Properties predicted by machine learning for materials that may not exist (not calculations).

[ML-DFT (r2SCAN)] triclinic Zr₃Lu₄O₁₂ (P1̄): highest polar LO phonon frequency = 727 cm⁻¹
[ML-r2SCAN+rVV10 and r2SCAN] BaCa2P2 (P-3m1): highest polar LO phonon frequency = 319 cm⁻¹
[ML-r2SCAN+rVV10 and r2SCAN] K2PtCl4 (P42/mnm): highest polar LO phonon frequency = 321 cm⁻¹
[ML-r2SCAN+rVV10 and r2SCAN] Cd13Br24 (P-3): highest polar LO phonon frequency = 194 cm⁻¹
[ML-r2SCAN+rVV10 and r2SCAN] rhombohedral Bi₂CaO₄ (R3̄m): highest polar LO phonon frequency = 664 cm⁻¹
[ML-DFT (r2SCAN)] trigonal Ba₃Si₆O₉N₄ (P3): highest polar LO phonon frequency = 1162 cm⁻¹
[ML-DFT (r2SCAN)] SrYAgO3 (P21/m): highest polar LO phonon frequency = 630 cm⁻¹
[ML-r2SCAN and r2SCAN+rVV10] triclinic Li₂SiSe₃ (P1̄): highest polar LO phonon frequency = 511 cm⁻¹
[ML-r2SCAN+U and HSE06] PbCo(SeO3)2 (Cmc21): highest polar LO phonon frequency = 835 cm⁻¹
[ML-r2SCAN+rVV10 and r2SCAN] triclinic VS₃ (P1̄): highest polar LO phonon frequency = 600 cm⁻¹
[ML-DFT (r2SCAN)] triclinic SnAg₄Se₅ (P1): highest polar LO phonon frequency = 246 cm⁻¹
[ML-r2SCAN+rVV10 and r2SCAN] monoclinic AlBa₃Te₂S₂F (C2): highest polar LO phonon frequency = 487 cm⁻¹
[ML-DFT (r2SCAN)] monoclinic InCo₃SiS₂ (P2₁): highest polar LO phonon frequency = 483 cm⁻¹
[ML-r2SCAN+rVV10 and r2SCAN] triclinic Mo₇IrSe₁₆ (P1): highest polar LO phonon frequency = 350 cm⁻¹
[ML-r2SCAN+U+rVV10 and HSE06] Fr2NpBr6 (Fm-3m): highest polar LO phonon frequency = 203 cm⁻¹
[ML-r2SCAN and HSE06] monoclinic Tl₂NaIO₆ (P2₁/c): highest polar LO phonon frequency = 741 cm⁻¹
[ML-DFT (r2SCAN)] rhombohedral GeC (R3m): highest polar LO phonon frequency = 841 cm⁻¹
[ML-DFT (r2SCAN)] Rb2TeF8 (P1): highest polar LO phonon frequency = 692 cm⁻¹
[ML-DFT (r2SCAN)] tetragonal K₃Sb₃O₁₂B₂ (P4̄): highest polar LO phonon frequency = 1354 cm⁻¹
[ML-DFT (r2SCAN)] triclinic FeYLa₂O₆ (P1̄): highest polar LO phonon frequency = 640 cm⁻¹
[ML-r2SCAN and HSE06] La4MnS7 (Cm): highest polar LO phonon frequency = 335 cm⁻¹
[ML-DFT (r2SCAN)] monoclinic VSrF₇ (P2₁/m): highest polar LO phonon frequency = 756 cm⁻¹
[ML-DFT (r2SCAN)] triclinic SnRb₄Sb₂F₁₄ (P1̄): highest polar LO phonon frequency = 586 cm⁻¹
[ML-DFT (r2SCAN)] tetragonal Li₈N₂Te (I4₁md): highest polar LO phonon frequency = 682 cm⁻¹